Machine-learning estimates, not calculations

Compound; Theory; Remark; Result
P-3m1 Mg3Nb6O11 (0001)/Pnnm FeAs2 (001) stack; ML-predicted r²SCAN+rVV10; -; work per unit area to separate the interface into two free surfaces 1.43 J m⁻²
P4/mmm TlAlF4 (001)/Fm-3m KI (110) stack; ML-predicted r²SCAN+rVV10; -; work per unit area to separate the interface into two free surfaces 0.21 J m⁻²
P63/mcm Ti5Si3(10-11) on Pm-3m VTc(111); ML-predicted r²SCAN+rVV10; -; work per unit area to separate the interface into two free surfaces 4.81 J m⁻²
Pm-3m TiRe (110)/P6/mmm BaAg5 (11-21) stack; ML-predicted r²SCAN+rVV10; -; work per unit area to separate the interface into two free surfaces 2.56 J m⁻²
R-3m KYS2 (0001)/R-3m KErS2 (0001) stack; ML-predicted r²SCAN+rVV10; -; work per unit area to separate the interface into two free surfaces 1.38 J m⁻²
Cu(001) on Si-ended La2SiO5(010) (X1 oxyorthosilicate structure); ML-predicted r²SCAN+rVV10; this method failed a lab check: a work of adhesion's change between two substrates; reversible work per unit area to separate the interface into two free surfaces 0.92 J m⁻²
Fm-3m Co2FeAl(111) on Pnma NiGe(101); ML-predicted r²SCAN+rVV10; -; work per unit area to separate the interface into two free surfaces 4.06 J m⁻²
P4/nmm PaAs2 (001)/Pnma Cr3C2 (001) stack; ML-predicted r²SCAN+rVV10; -; work per unit area to separate the interface into two free surfaces 3.19 J m⁻²
Pm-3n Nb3Sn (111)/R-3 BiI3 (0001) stack; ML-predicted r²SCAN+rVV10; this method failed a lab check: work of separation; work per unit area to separate the interface into two free surfaces 1.3 J m⁻²
La (001)–TaB (111) interface; ML-predicted r²SCAN+rVV10; this method has passed no lab check, and failed one on pairs that react; reversible work per unit area to separate the interface into two free surfaces 2.97 J m⁻²
Cmcm TiSi2 (010)/Pm-3m TbZn (100) stack; ML-predicted r²SCAN+rVV10; -; work per unit area to separate the interface into two free surfaces 3.89 J m⁻²
P213 ZrOS (110)/F-43m CdS (110) stack; ML-predicted r²SCAN+rVV10; -; work per unit area to separate the interface into two free surfaces 1.24 J m⁻²